Learned estimates of DFT results for known or invented materials

| formula | symmetry | theory | Poisson's ratio σ |
|---|---|---|---|
| MnPt10 | C2/m | ML-r2SCAN meta-GGA | 0.364 |